Estimates for ideal, clean interfaces

formula & theory & work of interfacial separation [J/m^2] \\
\hline
PbFCl-type LaSF(001)/hexagonal SrAgP(10-10) & ML-predicted r2SCAN+rVV10 & 0.54 \\
cubic CoSi2(111)/δ-NbN(100) & ML-predicted r2SCAN+rVV10 & 2.29 \\